Estimates from a network trained on simulations for real and hypothetical materials

Q: What does ML-HSE06 give for F_S in ZrS3 (space group Cmcm) (remark: further charges may be stable)?
A: The E(+1/0) - E_VBM is 1.68 eV.